Wherever a method is named below, the value is a machine-learned estimate of what it would give, not a calculation or measurement. Some random noise has been added.

The ML-estimated HSE06 value of the complex binding energy (sum of the two neutral formation energies minus that of the neutral pair) for anatase TiO2 containing P occupying one Ti site and a single vanadium interstitial as nearest neighbours is about 0.7 eV.
Note on substitutional Al on the Si site at the interface of Si(111) with an overlayer of YGa2 (remark: an idealized interface): interfacial segregation energy with ML-estimated r2SCAN is about -1.0 eV.
For a defect pair in Al2O3 (C2/m) with the N_O substitutional defect next to interstitial Fe, the ML-estimated HSE06 binding energy (cost of moving the two defects far apart, all species neutral) is 4.6 eV.
For substitutional C on the Si site in the interfacial region of amorphous Ti0.8Si0.2O2/SiGe(001) (remark: an idealized interface; a learned potential made the glass), ML-estimated r2SCAN gives the segregation energy as about -0.98 eV.
In the case of an interstitial Mo atom placed at the FeCo2Si-on-Si(110) interface (remark: an idealized interface), the segregation energy (minimum dopant energy over interface sites minus its energy within the semiconductor) from ML-estimated r2SCAN is -2.4 eV.
For the amorphous Y0.6B0.4O1.5/Si(001) interface with an extra H atom between lattice sites (remark: an idealized interface; a learned potential made the glass), the interfacial segregation energy at the ML-estimated r2SCAN level of theory is -0.8 eV.
Based on ML-estimated r2SCAN, the work of separation (relaxed separated slabs minus the joined interface, per unit area, with the impurity on its preferred side) for an overlayer of Al(111) on molybdenum disilicide-type MoSi2(001) with Mg impurities at 6.1e14 cm⁻² at the buried interface (remark: not checked against measurements) is estimated at 1.2 J/m2.
For Ru at a site normally held by Si adjacent to a single Pd atom replacing Ge in SiGe, ordered as zinc blende (the real alloy is random), ML-estimated HSE06 gives the neutral complex binding energy as 0.1 eV.
ML-estimated HSE06 pair dissociation energy (energy needed to split the neutral pair into isolated neutral defects) for AlN (P63mc) with the Cd-on-Al substitution sitting right next to Zn at a site normally held by Al: 0.98 eV.
Entry for Cd(0001) on zinc blende-type SiC(110) with a sheet density of 1.3e15 S atoms per cm² trapped beneath the film (remark: not checked against measurements): ML-estimated r2SCAN work of adhesion (energy per area to part the interface into relaxed surfaces, leaving the impurity where the energy is lower) = about 1.1 J/m2.
The short answer is that the ML-estimated r2SCAN bulk-to-interface segregation energy for Ta5Si3 on Ge(001) with an interstitial H atom at the interface (remark: an idealized interface) is -1.61 eV.
In this work, the interstitial-to-cluster binding energy for a single Cu interstitial bound to the TeV complex in germanium (remark: all defects neutral) at the ML-estimated HSE06 level is 3.35 eV.
In the case of the Os(0001)/Fe2P-type Pd2Si(11-21) junction incorporating N at a coverage of 0.88 ML (remark: not checked against measurements), the work of separation (relaxed, with the impurity staying on whichever surface gives the lower energy) from ML-estimated r2SCAN is 1.95 J/m2.
With ML-estimated HSE06, the binding energy (cost of moving the two defects far apart, all species neutral) for a single Cr interstitial paired with Ni on a host lattice site at nearest-neighbour distance in germanium is 2.14 eV.
With the ML-estimated r2SCAN+rVV10 functional, the film-substrate work of separation (including relaxation, with the impurity remaining on the surface where it is more stable) for In(101)/RuB2(210) (ruthenium diboride structure) with H at 2.6 atoms per nm² between film and substrate (remark: this method has passed no lab check, and failed one on pairs that react) works out to 1.8 J/m².
For a system consisting of N substituting for Ge adjacent to N on the Ge sublattice in SiGe (remark: all defects neutral), the ML-estimated HSE06 pairwise binding energy is 1.31 eV.
Using ML-estimated r2SCAN, we find that the interfacial segregation energy for the vanadium interstitial at the PdGe (MnP type)/Si(111) interface (remark: an idealized interface) is -1.53 eV.
